Q: What does ML-r²SCAN+rVV10 give for Im-3m Li(111) on Pnma Ca2Si(100), fit 3 (remark: this method failed a lab check)?
A: The work of separation is 0.94 J/m².

Q: What does ML-r²SCAN+rVV10 give for Cu2S(100) on top of AgCl(100) (remark: this method failed a lab check)?
A: The work of separation is 0.63 J/m².

Task: estimate the ML-r²SCAN+rVV10 result for WSi2(001) on top of SrAgP(0001) (remark: this method failed a lab check).
Answer: work of separation 1.22 J/m²

Q: What does ML-r²SCAN+rVV10 give for Al(111) on top of Ni3S2(01-12) (remark: this method failed a lab check)?
A: The work of separation is 2.36 J/m².

Task: estimate the ML-r²SCAN+rVV10 result for V(110) on top of Bi2MoO6(100) (remark: this method failed a lab check).
Answer: work of separation 4.02 J/m²

Q: What does ML-r²SCAN+rVV10 give for RuAl(110) on top of GaBO3(10-11) (remark: this method failed a lab check)?
A: The work of separation is 1.31 J/m².

Task: estimate the ML-r²SCAN+rVV10 result for VNi3(112) on top of Fe3Al2Si4(001) (remark: this method failed a lab check).
Answer: work of separation 4.45 J/m²

Task: estimate the ML-r²SCAN+rVV10 result for NaCl(100) on top of AlN(10-10) (remark: this method failed a lab check).
Answer: work of separation 0.71 J/m²

Q: What does ML-r²SCAN+rVV10 give for LiZnP(110) on top of hexagonal MoTe2(0001) (remark: this method failed a lab check)?
A: The work of separation is 0.33 J/m².

Q: What does ML-r²SCAN+rVV10 give for Sb2Te3(0001) on top of AgScSe2(0001), lattice match 3 (remark: this method failed a lab check)?
A: The work of separation is 0.62 J/m².

Q: What does ML-r²SCAN+rVV10 give for Pt3Si(110) on top of As2SO6(001) (remark: this method failed a lab check)?
A: The work of separation is 0.50 J/m².

Q: What does ML-r²SCAN+rVV10 give for Ti2O3(01-12) on top of CsPbF3(110) (remark: this method failed a lab check)?
A: The work of separation is 1.11 J/m².

Q: What does ML-r²SCAN+rVV10 give for Fm-3m HoAs(100) on P63/mmc InSe(0001) (remark: this method failed a lab check)?
A: The work of separation is 0.36 J/m².

Q: What does ML-r²SCAN+rVV10 give for AuI(001) on top of tetragonal YSi2(001) (remark: this method failed a lab check)?
A: The work of separation is 0.31 J/m².

Q: What does ML-r²SCAN+rVV10 give for Sc2O3(100) on top of HfO2(010) (Pbca) (remark: this method failed a lab check)?
A: The work of separation is 2.11 J/m².

Q: What does ML-r²SCAN+rVV10 give for TiSe2(0001) on top of BaSnO3(100) (remark: this method failed a lab check)?
A: The work of separation is 0.50 J/m².